Machine-learning estimates, not calculations

compound; symmetry; case; functional; remark; result
zinc-blende InP; -; complex of Al on the In site and a Li interstitial; surrogate HSE06; -; binding energy (positive if they attract) (between neutral defects) -0.06 eV
Hf0.5Zr0.5O2 in hafnia's polar orthorhombic form, with Hf and Zr in alternate (001) planes; -; Al_Zr-Be_Hf complex; estimated HSE06; -; pair binding energy for a Fermi level at mid-gap 0.03 eV
cubic BN; -; Si on B's site next to Zr on B's site; ML-predicted HSE06; -; complex binding energy with E_F at the valence band's top -0.67 eV
monoclinic HfO2; P21/c; substitutional B on the Hf site adjacent to Al at a site normally held by Hf; ML-predicted HSE06; -; pair binding energy (Al_Hf(-1) + B_Hf(-3) → Al_Hf–B_Hf(-4)) -0.07 eV
monoclinic indium gallium zinc oxide; P2/m; defect pair of interstitial vanadium and a calcium substitutional on gallium, atomically ordered alloy; estimated HSE06; -; association energy (neutral pair from neutral constituents, energy released on pairing) 3.09 eV
GaSb; -; +2 state of diffusing Ca interstitials, zinc-blende; surrogate r2SCAN; -; migration barrier 1.27 eV
α-Al2O3; R-3c; silver replacing an aluminum atom paired with a Cr_i interstitial; ML-estimated HSE06; shallow levels aren't counted; (-1/-2) level measured from the valence band maximum 6.2 eV
orthorhombic NiSi; -; interstitial F atom; surrogate r2SCAN; -; migration barrier 0.51 eV